Machine-learning estimates, not calculations

1. P21/c MoO2(010) on P41212 SiO2(101): ML-r2SCAN+rVV10 (remark: this method failed a lab check: work of separation) work of separation 2.42 J/m²
2. tetragonal Nb5Si3(110) on top of orthorhombic Pd3S(110): ML-r2SCAN+rVV10 work of separation 4.34 J/m²
3. tetragonal Ti5Se4(100) on top of tetragonal AlInAs2(100) [zincblende (110)]: ML-r2SCAN+rVV10 (remark: this method failed a lab check: work of separation) work of separation 0.45 J/m²
4. tetragonal AgInSe2(110) on top of tetragonal CsAuCl3(112): ML-r2SCAN+rVV10 work of separation 0.32 J/m²
5. Pm-3m Pd3Sn(111) on Fm-3m Co2MnSi(110): ML-r2SCAN+rVV10 work of separation 3.4 J/m²
6. trigonal ZrSe2(0001) on top of cubic Cs2PbCl6(111): ML-r2SCAN+rVV10 work of separation 0.22 J/m²
7. R-3m PtCoO2(0001) on P42/mnm CrO2(100): ML-r2SCAN+rVV10 work of separation 2.74 J/m²
8. Co(0001)/ZnF2(110): ML-r2SCAN+rVV10 (remark: this method failed a lab check: a work of adhesion's change between two substrates) work of separation 0.73 J/m²
9. bcc Ta(100) on top of rhombohedral Zr3O(0001): ML-r2SCAN+rVV10 work of separation 3.89 J/m²
10. cubic PtP2(110) on top of hexagonal MoSe2(0001): ML-r2SCAN+rVV10 work of separation 0.39 J/m²
11. tetragonal TaAs(001) on top of cubic Nb3Sn(110): ML-r2SCAN+rVV10 work of separation 4.73 J/m²
12. bcc W(111) on top of monoclinic CuAl(001): ML-r2SCAN+rVV10 work of separation 4.14 J/m²